Compound & Space group & Theory & ħω of the lowest plasmon [eV] \\
\hline
ordered YGa0.5Al3.5 & P4mm, no. 99 & ML-DFT (r2SCAN) & 14.4 \\